Machine-learning estimates, not calculations

| Crystal | Functional | Remark | Result |
|---|---|---|---|
| Pm-3m LaPb3(111) on P-3m1 PtTe2(0001) | ML-r2SCAN+rVV10 | - | work of separation per unit area 0.9 J m-2 |
| film of ThP (100) [Fm-3m] on InSe (0001) [P63/mmc] | ML-r2SCAN+rVV10 | this method failed a lab check: work of separation | work of separation per unit area 0.6 J m-2 |
| Pt (111) bonded to Ta2C (0001) (anti-CdI2 structure) | ML-r2SCAN+rVV10 | this method has passed no lab check, and failed one on pairs that react | interface separation energy 6.2 J m-2 |
| film of Nb (100) [Im-3m] on InSb (100) [F-43m] | ML-r2SCAN+rVV10 | this method failed a lab check: work of separation | work of separation per unit area 2.8 J m-2 |